Learned estimates of DFT results.

BaMg2HgTe4Se (I-4m2)
functional: ML-r2SCAN+rVV10
hole effective mass: 0.7 m_e

In0.125Al0.5625Ga0.3125N/In0.1875Al0.375Ga0.4375N on Al0.5625Ga0.4375N(0001)
functional: ML-HSE06 + spin-orbit coupling
remark: this method failed a lab check
valence-band edge of In$_{0.125}$Al$_{0.5625}$Ga$_{0.3125}$N above that of In$_{0.1875}$Al$_{0.375}$Ga$_{0.4375}$N: -0.2 eV